Machine-learning estimates for possibly hypothetical materials.

With ML-DFT (r2SCAN), we obtain for potassium gallium selenide (K2Ga2Se3) (C2/m, #12) a hole mass of 0.75 m_e.
With an ML model of the study of adsorption in HSE06 (starting from r²SCAN's structures), we obtain for the (20-1) surface of Ti5S8 (C2/m) an adsorption energy of H by HSE06 of 0.51 eV.
Calculations on the junction between GaAs and In0.1875Al0.6875Ga0.125As0.375Sb0.625 grown on In0.482Al0.518As(001) with ML-HSE06 + spin-orbit coupling (remark: this method failed a lab check) yield an electron barrier from the first layer into the second of 0.71 eV.
With ML-DFT (r2SCAN), we obtain for amorphous SiO2–MgO–ZnO–Li2O (65.3 mol% SiO2, 18.7 mol% MgO, 12.4 mol% ZnO, 3.6 mol% Li2O) (remark: a learned potential made the glass) a static dielectric constant of 5.99.
With ML-DFT (r2SCAN), we obtain for LaGeBO5 (P3121) a hole mass of 2.14 m_e.
Calculations on thallium gallium oxide (TlGaO3) (Pbca, #61) with ML-DFT (r2SCAN) yield a hole mass of 4.7 m_e.
Calculations on thorium silver antimonide (ThAg7Sb8) (P6/mmm, #191) with ML-r²SCAN+rVV10 yield a formation energy of -0.02 eV per atom.
With ML-r²SCAN+rVV10, we obtain for the (0001) surface of AuPd2 intermetallic (P-3m1, #164) a work function of 5.40 eV.